Ag3KSe2 (001) surface [C2/m]
functional: ML-r2SCAN+rVV10
ionization potential: 2.93 eV

Mg2PbPoTe2 (10-2) surface [P21/c]
functional: ML-r2SCAN+rVV10
ionization potential: 5.13 eV

Ba2MgO8Si2Sr (11-20) surface [P-3m1]
functional: ML-r²SCAN
ionization potential: 5.87 eV

CuAlGeTe4 [I-4], (100) surface
functional: ML-r²SCAN
ionization potential: 4.97 eV

Ca3Nb2NiN2O12 [P-1], (001) surface
functional: ML-r²SCAN
ionization potential: 6.08 eV

CaGeO5Sn (100) surface [C2/c]
functional: ML-r2SCAN+rVV10
ionization potential: 6.83 eV

ordered Hf0.5Ti0.5OS (010) surface [P21]
functional: ML-r2SCAN+rVV10
ionization potential: 7.07 eV

AgLaP2S6 (01-1) surface [P-1]
functional: ML-r2SCAN+rVV10
ionization potential: 6.07 eV

ordered ZnSe0.5S0.5 (110) surface [P-4m2]
functional: ML-r²SCAN
ionization potential: 6.13 eV

F48Pt7RuTl16 (01-12) surface [R3]
functional: ML-r²SCAN
ionization potential: 5.86 eV

AgCrF6Tl2 (01-12) surface [R-3m]
functional: ML-r²SCAN
ionization potential: 5.36 eV

BeThI6 [Cm], (010) surface
functional: ML-r²SCAN
ionization potential: 6.68 eV